Estimates, from a fitted model

For each compound: ML-estimated Debye characteristic temperature [K]; ML-estimated thermal conductivity k [W/(m K)]; ML-estimated melting point T_m [K]; ML-estimated formation energy [eV atom⁻¹]
VTe4Mo: 174 3.0 1280 -0.34
CaIr2Pb [Fm-3m]: 206 21 1690 -0.25
Au0.81Pd0.19Nb2: 274 19 1828 -0.14
Pt0.01Ni0.99: 460 160 1716 -0.01
LaBNi2: 286 17 1429 -0.41
HfGd2: 193 9 1640 -0.08
Lu2Ni2Sn: 244 24 1511 -0.62
Ba0.85P0.15SbPt: 190 6.0 1521 -0.97
BaFe2Se2S: 213 1.4 1388 -1.10
ErFe6Si6: 607 6.2 1653 -0.46
CaRhSi3: 374 21 1436 -0.62
Ca2Cu: 236 60 814 -0.10
CrNdTe2O: 231 1.6 1542 -1.69
Au0.35Pt0.65Te2: 190 1.5 1166 -0.21
Sm2Mn3Te6: 191 1.0 1447 -1.02
Ni0.94Ru1.06P [P-62m]: 375 9 1573 -0.55